Properties predicted by machine learning for known or invented materials.

tetragonal In8Ga9Cu2Ag6Ge3 (space group P4_2/mmc) by ML-r2SCAN meta-GGA => states at the Fermi level 0.338 per eV per atom
tetragonal Ba2CaLa6Te2S4 (space group I4mm) by ML-r2SCAN+rVV10 => absorption of a small sphere in water (700 to 1350 nm) 14.2 μm²/μm³
hexagonal Hf2AlC (space group P6_3/mmc) by ML-r2SCAN meta-GGA => reflectance (450 nm) 43.3 %
orthorhombic SrCa2BiN3 (space group Pmmn) by ML-r2SCAN meta-GGA => mean sound speed 2.78 km/s
FrLiSi6P4 (space group C2) by ML-r2SCAN meta-GGA => density 3.12 g/cm³
Pd2H8NNaO6P2 (space group P-1) by ML-r2SCAN + SOC => valence spin splitting 0.00 meV
CeC (space group Fm-3m) by ML-r2SCAN meta-GGA => Debye temperature of the mean phonon frequency 395 K
SrGa2As2 (space group P2/m), O on As's site by ML-HSE06 hybrid DFT (remark: further charges may be stable) => transition level below conduction band (+1/0) 0.54 eV
Na3Gd(SnS3)3 (space group Ama2) by ML-r2SCAN and HSE06 => largest clamped film e31f 0.321 C/m²
orthorhombic SrYNaO3(110) surface (space group Cmcm) by ML-r2SCAN+rVV10 => filled surface states above valence top 0.303 eV
orthorhombic La2Zn20Cu4Ir (space group Fmmm) by ML-r2SCAN meta-GGA => states at the Fermi level 0.363 per eV per atom
TcS3F (space group P21/c) by ML-r2SCAN+rVV10 and r2SCAN => electron polaron binding 33 meV
orthorhombic SrLa3Mg3Al7Pt4 (space group Pnma) by ML-r2SCAN meta-GGA => interband ε2 (1.25 eV) 27.1
hexagonal Hf3IrPd2Al3 (space group P-62m) by ML-r2SCAN meta-GGA => interband ε2 (0.5 eV) 46
orthorhombic SrMgRhZn2 (space group Imm2) by ML-r2SCAN meta-GGA => absorption of a small sphere in water (400 to 700 nm) 22.6 μm²/μm³
orthorhombic V4As3 (space group Cmcm) by ML-r2SCAN meta-GGA => permittivity at 633 nm (ε1) 4.8